Surrogate-model predictions for real and hypothetical materials:

La16Al9Si3Ir4 (P-1, no. 2) was studied in ML-r2SCAN meta-GGA, where its C11 equals 101 GPa.